Rough figures, taken from calculations and perturbed at random.

We consider Al on C's site next to S on C's site in C (Fd-3m), for which the approximate r2SCAN lowest energy found relative to the nearest pair (charge +1, 2.52 Å apart) is about 0.22 eV.
Density functional theory with approximate r2SCAN puts the lowest energy found relative to the nearest pair (charge +4, 3.73 Å apart) for the N vacancy adjacent to substitutional Si on the Ga site (V_N–Si_Ga) in wurtzite GaN (#186) (remark: Si_Ga–v_N(+4) may not be converged) at about -0.6 eV.
We report the approximate r2SCAN lowest energy found relative to the nearest pair (charge -3, 4.6 Å apart) for N on O's site next to Sr on Hf's site in HfZrO4 (Pc, an ordered alloy) as about -0.17 eV.
Result for substitutional N on the O site adjacent to substitutional Lu on the Hf site (N_O–Lu_Hf) in baddeleyite-type HfO2, approximate r2SCAN level, lowest energy found relative to the nearest pair (charge -2, 4.49 Å apart): about -0.4 eV.
We consider F on O's site next to Ti on Zr's site in monoclinic ZrO2 (P21/c), for which the approximate r2SCAN lowest energy found relative to the nearest pair (charge +1, 4.81 Å apart) is about -0.07 eV.
The approximate r2SCAN number for the lowest energy found relative to the nearest pair (charge -2, 4.47 Å apart) of substitutional N on the O site adjacent to substitutional Al on the Zr site (N_O–Al_Zr) in HfZrO4 (#7, compositionally ordered alloy) is about -0.45 eV.
Property: lowest energy found relative to the nearest pair (charge 0, 3.79 Å apart); system: substitutional F on the O site adjacent to substitutional Ag on the Zn site (F_O–Ag_Zn) in B4 ZnO; approximate r2SCAN value: 0.3 eV.
In approximate r2SCAN, the lowest energy found relative to the nearest pair (charge 0, 4.33 Å apart) associated with substitutional F on the O site adjacent to substitutional Ca on the Y site (F_O–Ca_Y) in bixbyite Y2O3 is 0.2 eV.
Using approximate r2SCAN, we find that the lowest energy found relative to the nearest pair (charge +2, 3.73 Å apart) for C on Ga's site next to S on N's site in wurtzite GaN (P63mc) is about 1.19 eV.
The table lists the approximate r2SCAN lowest energy found relative to the nearest pair (charge -2, 3.56 Å apart) for substitutional N on the O site adjacent to substitutional Mg on the Al site (N_O–Mg_Al) in α-Al2O3 (#167) (remark: Mg_Al–N_O(-2) is lower with its parts further apart) as about -0.6 eV.
Approximate r2SCAN puts the lowest energy found relative to the nearest pair (charge -2, 4.47 Å apart) for N on O's site next to Sc on Zr's site in monoclinic ZrO2 (P21/c) at -0.27 eV.
[approximate r2SCAN] The lowest energy found relative to the nearest pair (charge 0, 4.03 Å apart) for substitutional N on the O site adjacent to substitutional F on the O site (N_O–F_O) in rhombohedral perovskite LaAlO3 is about -0.25 eV.
With exchange and correlation described by approximate r2SCAN, the lowest energy found relative to the nearest pair (charge -1, 4.33 Å apart) for substitutional N on the O site adjacent to substitutional Ga on the Al site (N_O–Ga_Al) in α-Al2O3 (#167) is about 0.33 eV.
Method: approximate r2SCAN; property: lowest energy found relative to the nearest pair (charge +1, 4.36 Å apart); structure: substitutional Ti on the Si site adjacent to substitutional As on the Si site (Ti_Si–As_Si) in 4H-SiC (#186); value: about -0.03 eV.
For substitutional Sb adjacent to substitutional Ga (Sb_Si–Ga_Si) in diamond cubic Si, we find the approximate r2SCAN lowest energy found relative to the nearest pair (charge 0, 5.45 Å apart) to be about 0.25 eV.
The entry for the Zn vacancy adjacent to substitutional Li on the Zn site (V_Zn–Li_Zn) in InGaZnO4 (#10, compositionally ordered alloy) records the approximate r2SCAN lowest energy found relative to the nearest pair (charge -3, 4.61 Å apart) as 0.1 eV.
For substitutional Sr on the Hf site adjacent to substitutional C on the O site (Sr_Hf–C_O) in ferroelectric orthorhombic HfO2, the lowest energy found relative to the nearest pair (charge -4, 4.22 Å apart) at the approximate r2SCAN level of theory is about -0.68 eV.
